Calculated results with some random noise added

At the approximate HSE06 level, the Ga_Zr-Si_Zr complex in monoclinic ZrO2 shows a pair binding energy at total charge 0 of 1.11 eV.

According to approximate HSE06, substitutional carbon on the oxygen sublattice paired with a fluorine atom occupying an oxygen site in α-quartz SiO2 (P3221) (remark: C_O–F_O(+1) has rearranged away from the named sites) has a complex binding energy, C_O(0) + F_O(+1) → C_O–F_O(+1) of 0.31 eV.

At the approximate HSE06 level, Sc occupying one Hf site adjacent to substitutional F on the O site in HfZrO4 (Pc) (an ordered alloy) shows a binding energy (Fermi level at the conduction band's bottom) of -0.1 eV.

At the approximate HSE06 level, the 1NN complex of substitutional Si on the Ga site with a single In atom replacing Ga in beta-Ga2O3 (C2/m) shows a binding energy (positive if they attract) (Fermi level at mid-gap) of -0.08 eV.

At the approximate HSE06 level, Hf on Al's site next to a vacancy of N in w-AlN shows a charge-conserving binding energy for Hf_Al(+1) + v_N(0) → Hf_Al–v_N(+1) of 1.4 eV.

At the approximate HSE06 level, a complex of N substituting for O and a Nb_Sn substitution in rutile SnO2 shows a pair binding energy (N_O(-1) + Nb_Sn(+1) → N_O–Nb_Sn(0)) of 1.08 eV.

According to approximate HSE06, C on Si's site next to interstitial O in diamond cubic Si (Fd-3m) has a binding energy evaluated at mid-gap of 0.56 eV.